# Predictions of a model fitted to DFT (not simulated directly)

* Sr7Hf21Zr14AlNi5 in Cmcm, No. 63: ML-r²SCAN plasma frequency ωp 1.82 eV
* Zr6Ti18Pd15Pt4Au5 in P4/mmm, No. 123: ML-r²SCAN E_f -0.68 eV atom⁻¹
* Si0.9Zr0.1O0.92N0.72 glass: ML-r2SCAN with HSE06's shift (remark: a learned potential made the glass; this method failed a lab check) estimated optical gap E_opt from Tauc extrapolation 3.95 eV
* amorphous Zn34Ge33W27As6 oxide: ML-r2SCAN with HSE06's shift (remark: a learned potential made the glass; this method failed a lab check) estimated optical gap E_opt from Tauc extrapolation 4.33 eV
* Sr10PaGe2N3Cl8 in P1, No. 1: ML-r²SCAN effective mass of electrons 1.39 m0
* La6As5F in C2/m: ML-r2SCAN+rVV10 estimated energy band gap 0.00 eV
* Fe74Zr14Si12 glass (at.%): ML-r²SCAN (remark: a learned potential made the glass) ΔEf -0.05 eV atom⁻¹
* Ti5Ge3 deposited on β-Ga2O3(-201): ML-r²SCAN areal energy density of the interface -2.33 J/m2
* RuAl(110) on Y2SiO5(−111) (X2 oxyorthosilicate structure): ML-r2SCAN+rVV10 (remark: this method failed a lab check) interfacial work of separation 1.23 J/m2
* Fe in Im-3m, dilute Si solute: ML-r²SCAN dissolution energy from the elemental solute -1.07 eV
* Al16Ge12Sb7Te61Se4 glass (at.%): ML-HSE (remark: a learned potential made the glass) estimated bandgap without tail states 1.46 eV
* Ba4Pb3Al in P4/mmm, No. 123: ML-r²SCAN E_f -0.58 eV atom⁻¹